Formula	Theory	Remark	Effective work function [eV]
Zr3Sr on amorphous ZrO2	ML-DFT-r2SCAN	a learned potential made the glass; this method failed a lab check	3.55